Properties predicted by machine learning for known or invented materials.

ML-r2SCAN run on Cd1 O6 V2 (P21/m, #11) finished: predicted bandgap energy = 2.49 eV